amorphous Ti0.7Hf0.3O0.286N1.143 was studied in ML-r²SCAN+rVV10 (remark: a learned potential made the glass), where its energy of formation equals -2.1 eV per atom.

Within ML-r²SCAN+rVV10, amorphous Hf69Al31 oxynitride with 35% N (remark: a learned potential made the glass) is found to have an energy of formation of -2.8 eV per atom.

amorphous 84ZnO·16SiO2 was studied in ML-r²SCAN+rVV10 (remark: a learned potential made the glass), where its energy of formation equals -1.9 eV per atom.

amorphous 77Al2O3·23Ta2O5 was studied in ML-r²SCAN+rVV10 (remark: a learned potential made the glass), where its energy of formation equals -3.2 eV per atom.

Within ML-r²SCAN+rVV10, amorphous W21Si70O9 (2.475 g/cc) (remark: a learned potential made the glass) is found to have an energy of formation of -0.1 eV per atom.

amorphous Si29B71 at 2.336 g/cm³ was studied in ML-r²SCAN+rVV10 (remark: a learned potential made the glass), where its energy of formation equals 0.3 eV per atom.

Within ML-r²SCAN+rVV10, amorphous 50.3SnO2·19.8Ga2O3·29.9SiO2 (remark: a learned potential made the glass) is found to have an energy of formation of -2.1 eV per atom.

Within ML-r²SCAN+rVV10, amorphous Ta33Sb23Se44 (remark: a learned potential made the glass) is found to have an energy of formation of -0.5 eV per atom.

Within ML-DFT-r2SCAN, amorphous Co79Hf10B11 (remark: a learned potential made the glass) is found to have an energy of formation of 0.0 eV per atom.

Within ML-r²SCAN+rVV10, amorphous 61.5Ta2O5·29.1HfO2·9.4La2O3 (remark: a learned potential made the glass) is found to have an energy of formation of -3.2 eV per atom.

Within ML-r²SCAN+rVV10, amorphous 80.2MgO·19.8Al2O3 (remark: a learned potential made the glass) is found to have an energy of formation of -3.0 eV per atom.

amorphous Fe68Ti25B7 was studied in ML-DFT-r2SCAN (remark: a learned potential made the glass), where its energy of formation equals 0.0 eV per atom.

amorphous (SrO)0.87(BaO)0.13 was studied in ML-r²SCAN+rVV10 (remark: a learned potential made the glass), where its energy of formation equals -2.8 eV per atom.

Within ML-DFT-r2SCAN, amorphous Fe52Ni33B15 (remark: a learned potential made the glass) is found to have an energy of formation of 0.0 eV per atom.

Within ML-r²SCAN+rVV10, amorphous N34H32B13Si21 at 2.708 g/cm³ (remark: a learned potential made the glass) is found to have an energy of formation of -0.6 eV per atom.

Within ML-r²SCAN+rVV10, amorphous 75ZrO2·16HfO2·9SiO2 (remark: a learned potential made the glass) is found to have an energy of formation of -3.6 eV per atom.

Within ML-r²SCAN+rVV10, amorphous B40H41Si19 at 1.751 g/cm³ (remark: a learned potential made the glass) is found to have an energy of formation of 0.1 eV per atom.

amorphous Si55C21N11H13 (at.%, 2.335 g/cc) was studied in ML-r²SCAN+rVV10 (remark: a learned potential made the glass), where its energy of formation equals 0.0 eV per atom.

Within ML-r²SCAN+rVV10, amorphous C51Si39H4N6 at 2.060 g/cm³ (remark: a learned potential made the glass) is found to have an energy of formation of 0.3 eV per atom.

amorphous 78.6ZnO·19.4SiO2·2In2O3 was studied in ML-r²SCAN+rVV10 (remark: a learned potential made the glass), where its energy of formation equals -1.9 eV per atom.

Within ML-r²SCAN+rVV10, amorphous Hf6Si46Sb28Te20 (remark: a learned potential made the glass) is found to have an energy of formation of 0.1 eV per atom.

amorphous 44.8K2O·40HfO2·15.2La2O3 was studied in ML-r²SCAN+rVV10 (remark: a learned potential made the glass), where its energy of formation equals -2.9 eV per atom.

Within ML-r²SCAN+rVV10, amorphous Si0.92Sr0.08O0.524N0.931 (remark: a learned potential made the glass) is found to have an energy of formation of -1.7 eV per atom.

Within ML-r²SCAN+rVV10, amorphous Sb36Zn24Sn22Al18 oxide (remark: a learned potential made the glass) is found to have an energy of formation of -1.9 eV per atom.